formula, space group, system, functional, ionization energy [eV]
Rb₂GeO₃, P2₁/c, "(100) face, from the bulk band edges", ML-r²SCAN, 4.08